{"formula": "Fm-3m Pt(111) on I-42d CuGaS2(110)", "xc": "ML-r²SCAN+rVV10", "remark": "this method failed a lab check", "work per unit area to separate the interface into two free surfaces [J/m²]": 1.89}
{"formula": "Li₃As(0001) [P6₃/mmc] on a CaSO₄(010) [Cmcm] substrate", "xc": "ML-r²SCAN+rVV10", "remark": "this method failed a lab check", "work per unit area to separate the interface into two free surfaces [J/m²]": 0.44}
{"formula": "MgTe₂O₅(001) [Pbcn] on a SiO₂(011̄1) [P3₂21] substrate", "xc": "ML-r²SCAN+rVV10", "remark": "this method failed a lab check", "work per unit area to separate the interface into two free surfaces [J/m²]": 1.21}
{"formula": "CrGeTe₃(0001) [R3̄] on an InF₃(0001) [R3̄c] substrate", "xc": "ML-r²SCAN+rVV10", "remark": "this method failed a lab check", "work per unit area to separate the interface into two free surfaces [J/m²]": 0.20}